Estimates for ideal, clean interfaces

We ran estimated r2SCAN+rVV10 on Cu (111) on top of ZnF2 (100) (rutile structure) (remark: this method has passed no lab check, and failed one on pairs that react) and found that its reversible work per unit area to separate the interface into two free surfaces is 0.47 J m⁻².
When hexagonal ZrNi3 (0001) on orthorhombic V2C (010) is calculated with estimated r2SCAN+rVV10, the work per unit area to separate the interface into two free surfaces is 4.54 J m⁻².